Within ML-r2SCAN meta-GGA, Au₁₅Cu₅Fe₈Zn₈ [No. 189] is found to have an ωp of 4.32 eV. Pd₅Te₂ [No. 15] was studied in ML-r2SCAN meta-GGA, where its ωp equals 3.17 eV. Al₈GaGeIr₈ [No. 5] was studied in ML-r2SCAN meta-GGA, where its ωp equals 3.70 eV. Within ML-r2SCAN+rVV10, Ba2LaGeSe5 [Cmc21] is found to have an ωp of 1.95 eV. ThZr5Cr6C5N10 [P2/m] was studied in ML-r2SCAN meta-GGA, where its ωp equals 1.63 eV. Au₇Sn₄AgCu₄ [No. 10] was studied in ML-r2SCAN meta-GGA, where its ωp equals 6.36 eV. In₄Al₂Sr₃ [No. 11] was studied in ML-r2SCAN meta-GGA, where its ωp equals 2.65 eV. Ba₂GeOsO₆ [No. 225] was studied in ML-r2SCAN+U, where its ωp equals 1.45 eV. Pt₄Mg₅La [No. 123] was studied in ML-r2SCAN meta-GGA, where its ωp equals 4.91 eV. Ru₂Ir₁₂Cr [No. 160] was studied in ML-r2SCAN meta-GGA, where its ωp equals 6.74 eV. Sc3SnSi3 [Cmcm] was studied in ML-r2SCAN meta-GGA, where its ωp equals 3.05 eV. Within ML-r2SCAN+rVV10, Sn₄La₄TeSeS₆ [No. 221] is found to have an ωp of 3.03 eV. AlFe₅Si₄ [No. 4] was studied in ML-r2SCAN meta-GGA, where its ħω_p (r²SCAN) equals 1.53 eV. Y₃Pt₂La [No. 139] was studied in ML-r2SCAN meta-GGA, where its ωp equals 3.02 eV. Within ML-r2SCAN meta-GGA, PdSc₆Sb₂ [No. 189] is found to have an ωp of 2.19 eV. Cr₂Ru₃Sc₃B [No. 189] was studied in ML-r2SCAN meta-GGA, where its ωp equals 2.59 eV.